Learned estimates of DFT results for known or invented materials (not calculations).

crystal  symmetry  case  functional  isotopically pure lattice thermal conductivity [W/(m·K)]
ordered Ba2Si0.5Sn0.5IF6  R3m  for T = 300 K  ML-DFT-r2SCAN  0.7